At the ML-r²SCAN+U level, Sc3MnO6 (Ia-3, No. 206) shows a magnetisation of 0.124 T.

At the ML-r²SCAN+U level, SrNa2CuV2O8 (P-1, No. 2) shows a magnetisation of 0.024 T.

According to ML-r²SCAN+U, NiCrW2O8 (Cm) has a magnetisation of 0.011 T.

At the ML-r²SCAN+U level, Pb2Ga2NiTi3O12 (P1, No. 1) shows a magnetisation of 0.006 T.